Estimates for ideal, clean interfaces

trigonal ZrTe₂(0001)/hexagonal Nb₃S₄(10-10) / ML-estimated r²SCAN+rVV10 / work of separation: 1.06 J/m²
cubic Mo₃Ge(100)/β-Mn-type Mo₃Al₂C(100) / ML-estimated r²SCAN+rVV10 / work of separation: 4.8 J/m²
trigonal CaMg₂As₂(10-11)/orthorhombic LaAsTe(001) / ML-estimated r²SCAN+rVV10 / work of separation: 0.88 J/m²
AgMg(110) on TiO₂(110) (brookite structure) / ML-estimated r²SCAN+rVV10 (remark: this method failed a lab check: a work of adhesion's change between two substrates) / work of separation: 1.32 J/m²
cubic LaZn(110)/cubic LuRh₂(100) / ML-estimated r²SCAN+rVV10 / work of separation: 3.26 J/m²
body-centered cubic Li(110)/rhombohedral AgScO₂(01-12) / ML-estimated r²SCAN+rVV10 (remark: this method failed a lab check: work of separation) / work of separation: 1.59 J/m²
cubic AcH₂(111)/body-centered cubic K(100) / ML-estimated r²SCAN+rVV10 / work of separation: 0.36 J/m²
Fm-3m ZrN(100) on P63/mmc Sr(10-11) / ML-estimated r²SCAN+rVV10 / work of separation: 1.04 J/m²
CsCl-type HoMg(100)/hexagonal Hf₅Ge₃(10-10) / ML-estimated r²SCAN+rVV10 / work of separation: 2.84 J/m²
orthorhombic AlGaN₂(010) [wurtzite (10-10)]/orthorhombic RuGa₂(001) / ML-estimated r²SCAN+rVV10 / work of separation: 2.01 J/m²
TiSi₂(001) [Cmcm]/cubic Ca(111) / ML-estimated r²SCAN+rVV10 / work of separation: 1.81 J/m²
tetragonal Mo₃B₂(100)/zircon-type HfSiO₄(110) / ML-estimated r²SCAN+rVV10 (remark: this method failed a lab check: work of separation) / work of separation: 1.42 J/m²
tetragonal NaMgAs(101)/cubic CaSe(100) / ML-estimated r²SCAN+rVV10 / work of separation: 0.87 J/m²
P63/mmc WB2(0001) on Fm-3m YB12(111) / ML-estimated r²SCAN+rVV10 / work of separation: 8.67 J/m²
P4/nmm TmOI(001) on P-3m1 CaCd2As2(0001) / ML-estimated r²SCAN+rVV10 / work of separation: 0.33 J/m²
tetragonal YSi₂(103)/cubic NaCl(100) / ML-estimated r²SCAN+rVV10 (remark: this method failed a lab check: work of separation) / work of separation: 0.31 J/m²
orthorhombic Cu₃Ge(100)/cubic PrB₆(111) / ML-estimated r²SCAN+rVV10 / work of separation: 1.71 J/m²
In(101) on Ti-terminated TiB₂(0001) (aluminium diboride type) / ML-estimated r²SCAN+rVV10 (remark: this method has passed no lab check, and failed one on pairs that react) / work of separation: 3.38 J/m²
Pnma Ir3Si4(100) on P-3m1 Ni2In3(0001) / ML-estimated r²SCAN+rVV10 / work of separation: 2.53 J/m²
face-centered cubic Al(110)/hexagonal LaBr₃(10-10) / ML-estimated r²SCAN+rVV10 (remark: this method failed a lab check: work of separation) / work of separation: 0.29 J/m²
cubic PbTiO₃(110)/orthorhombic perovskite NdScO₃(100) / ML-estimated r²SCAN+rVV10 / work of separation: 2.79 J/m²
V(110) on ZrN(110) (rock salt structure) / ML-estimated r²SCAN+rVV10 (remark: this method has passed no lab check, and failed one on pairs that react) / work of separation: 4.22 J/m²
hexagonal Ta₂AlC(0001)/P-AuBr(001) / ML-estimated r²SCAN+rVV10 (remark: this method failed a lab check: work of separation) / work of separation: 1.84 J/m²
P63/mmc Ru(0001) on F-43m CdTe(110) / ML-estimated r²SCAN+rVV10 (remark: this method failed a lab check: work of separation) / work of separation: 1.61 J/m²